| formula | functional | remark | hole barrier from the first layer into the second [eV] |
|---|---|---|---|
| La0.5Bi0.5Ga0.75Sc0.25O3/Sr0.5Pb0.5ZrO3 on Ba0.5Pb0.5TiO3(001) | an ML model of a dielectric-dependent hybrid with spin–orbit coupling | this method failed a lab check | -0.29 |